Sr2Ir4InGe3 [P-4m2]; ML-r²SCAN; total solar absorptance of an opaque surface 42.0 %
Ba4Ti3O10 [I4/mmm]; ML-r²SCAN shifted to the HSE06 gap; optical anisotropy Δn (589 nm) 0.029